Surrogate-model predictions

compound  theory  remark  work of separation [J/m²]
orthorhombic CuSe2(010) on top of B35 CoSn(0001)  ML-r2SCAN+rVV10  -  2.11
cubic ZrMo2(111) on top of tetragonal CuGaS2(103)  ML-r2SCAN+rVV10  this method failed a lab check: work of separation  3.38